Machine-learning estimates, not calculations

| crystal | system | method | diffusion barrier [eV] |
|---|---|---|---|
| 4H-SiC | Ni_Si–V_Si complex in the 0 charge state | estimated r2SCAN | 4.39 |